Surrogate-model predictions

Formula & Space group & Case & Theory & Result \\
\hline
alpha-quartz SiO2 & P3221 & Ca on Si's site next to interstitial Si & estimated hybrid DFT (HSE06) & binding energy for Fermi level in the middle of the gap (energy released on pairing) 4.46 eV \\
AlN & - & pair made of a Ga dopant on an Al site and a Te dopant on a N site & surrogate hybrid DFT (HSE06) & binding energy for Fermi level at the valence band maximum (energy released on pairing) 0.34 eV \\
InGaZnO$_4$ & P2/m, #10 & pair made of an Al dopant on an In site and an Y dopant on an In site, chemically ordered alloy & ML-predicted hybrid DFT (HSE06) & binding energy for (Al$_\text{In}$–Y$_\text{In}$)$^{×}$ formed from Al$_\text{In}^{×}$ + Y$_\text{In}^{×}$ (energy released on pairing) 0.09 eV \\
Si & - & pair made of substitutional H and a Cl interstitial defect & surrogate hybrid DFT (HSE06) & binding energy for (H$_\text{Si}$–Cl$_\text{i}$)$^{×}$ formed from H$_\text{Si}$′ + Cl$_\text{i}^{•}$ (energy released on pairing) 1.55 eV \\
m-HfO$_2$ & - & pair made of an Ag dopant on a Hf site and a N interstitial defect & ML-predicted hybrid DFT (HSE06) & binding energy for Fermi level at the conduction band minimum (energy released on pairing) -1.1 eV \\
Ge & - & pair made of a monovacancy and a N interstitial defect & ML-predicted hybrid DFT (HSE06) & binding energy for (V$_\text{Ge}$–N$_\text{i}$)′′ formed from V$_\text{Ge}$′′ + N$_\text{i}^{×}$ (energy released on pairing) 1.97 eV \\
anatase (TiO$_2$) & - & pair made of a Mg dopant on a Ti site and a Sr dopant on a Ti site & surrogate hybrid DFT (HSE06) & binding energy for (Mg$_\text{Ti}$–Sr$_\text{Ti}$)′′ formed from Mg$_\text{Ti}$′′ + Sr$_\text{Ti}^{×}$ (energy released on pairing) 0.57 eV \\
4H-SiC & P6$_3$mc, #186 & pair made of a Cu dopant on a C site and a Mg dopant on a Si site & estimated hybrid DFT (HSE06) & binding energy for (Cu$_\text{C}$–Mg$_\text{Si}$)′ formed from Cu$_\text{C}^{×}$ + Mg$_\text{Si}$′ (energy released on pairing) 1.8 eV \\
A-type La$_2$O$_3$ & - & pair made of a Sn dopant on a La site and a Cr interstitial defect & estimated hybrid DFT (HSE06) & binding energy for (Sn$_\text{La}$–Cr$_\text{i}$)$^{••••}$ formed from Sn$_\text{La}^{•}$ + Cr$_\text{i}^{•••}$ (energy released on pairing) 0.34 eV \\
cuprite (Cu$_2$O) & - & pair made of a F dopant on an O site and a H interstitial defect & ML-estimated hybrid DFT (HSE06) & binding energy for (F$_\text{O}$–H$_\text{i}$)′ formed from F$_\text{O}$′ + H$_\text{i}^{×}$ (energy released on pairing) 0.39 eV \\
alpha-quartz GeO$_2$ & P3$_1$21, #152 & pair made of a Cu dopant on a Ge site and an Y dopant on a Ge site & ML-predicted hybrid DFT (HSE06) & binding energy for (Cu$_\text{Ge}$–Y$_\text{Ge}$)′ formed from Cu$_\text{Ge}$′ + Y$_\text{Ge}^{×}$ (energy released on pairing) 1.51 eV \\
BN & F-43m & Ag on B's site next to Zr on B's site & estimated hybrid DFT (HSE06) & binding energy for (Ag$_\text{B}$–Zr$_\text{B}$)′ formed from Ag$_\text{B}$′′ + Zr$_\text{B}^{•}$ (energy released on pairing) 1.74 eV \\
fluorite CaF$_2$ & - & pair made of an O dopant on a F site and a N interstitial defect & surrogate hybrid DFT (HSE06) & binding energy for (O$_\text{F}$–N$_\text{i}$)$^{•}$ formed from O$_\text{F}^{×}$ + N$_\text{i}^{•}$ (energy released on pairing) 1.45 eV \\
monoclinic ZrO$_2$ & P2$_1$/c, #14 & pair made of a Ga dopant on a Zr site and a Cr interstitial defect & surrogate hybrid DFT (HSE06) & binding energy for (Ga$_\text{Zr}$–Cr$_\text{i}$)$^{•••}$ formed from Ga$_\text{Zr}^{×}$ + Cr$_\text{i}^{•••}$ (energy released on pairing) 1 eV \\
C-type Y$_2$O$_3$ & - & pair made of a Ga dopant on an Y site and a Si dopant on an O site & ML-predicted hybrid DFT (HSE06) & binding energy for Fermi level in the middle of the gap (energy released on pairing) 2.58 eV \\
α-SnO & P4/nmm & La on Sn's site next to Na on Sn's site & ML-hybrid DFT (HSE06) & binding energy for (La$_\text{Sn}$–Na$_\text{Sn}$)$^{×}$ formed from La$_\text{Sn}^{•}$ + Na$_\text{Sn}$′ (energy released on pairing) 0.33 eV \\
alpha-Al$_2$O$_3$ & R$\bar{3}$c, #167 & pair made of a La dopant on an Al site and a Cu interstitial defect & ML-predicted hybrid DFT (HSE06) & binding energy for neutral pair from neutral constituents (energy released on pairing) 0.58 eV \\
hafnon (HfSiO$_4$) & - & pair made of a Sn dopant on a Si site and a F interstitial defect & ML-estimated hybrid DFT (HSE06) & binding energy for (Sn$_\text{Si}$–F$_\text{i}$)$^{×}$ formed from Sn$_\text{Si}^{×}$ + F$_\text{i}^{×}$ (energy released on pairing) 0.51 eV \\
GaN & - & pair made of a Cd dopant on a Ga site and a Nb dopant on a Ga site & ML-hybrid DFT (HSE06) & binding energy for neutral pair from neutral constituents (energy released on pairing) 2.92 eV \\
zinc-blende AlAs & F-43m & Mo on Al's site next to Zr on Al's site & ML-hybrid DFT (HSE06) & binding energy for neutral pair from neutral constituents (energy released on pairing) 0.65 eV \\
C & Fd-3m & Ge on C's site next to vanadium (V, which isn't a vacancy) on C's site & ML-hybrid DFT (HSE06) & binding energy for (Ge$_\text{C}$–vanadium$_\text{C}$)′ formed from Ge$_\text{C}^{×}$ + vanadium$_\text{C}$′ (energy released on pairing) -0.97 eV \\
2H-MoS2 & P63/mmc & Zn on Mo's site next to interstitial O & ML-predicted hybrid DFT (HSE06) & binding energy for (Zn$_\text{Mo}$–O$_\text{i}$)′ formed from Zn$_\text{Mo}$′ + O$_\text{i}^{×}$ (energy released on pairing) 0.31 eV \\
zinc-blende ZnSe & F-43m & Li on Zn's site next to interstitial Na & ML-estimated hybrid DFT (HSE06) & binding energy for (Li$_\text{Zn}$–Na$_\text{i}$)$^{×}$ formed from Li$_\text{Zn}$′ + Na$_\text{i}^{•}$ (energy released on pairing) 0.58 eV \\
bixbyite In$_2$O$_3$ & Ia$\bar{3}$, #206 & pair made of a Ca dopant on an In site and a W dopant on an In site & estimated hybrid DFT (HSE06) & binding energy for (Ca$_\text{In}$–W$_\text{In}$)$^{••}$ formed from Ca$_\text{In}$′ + W$_\text{In}^{•••}$ (energy released on pairing) 1.35 eV \\